Estimates for ideal, clean interfaces

At the estimated r²SCAN+rVV10 level, scandium monosilicide (111) on a Hf2Ge (101) substrate shows a work per unit area to separate the interface into two free surfaces of 3.23 J/m².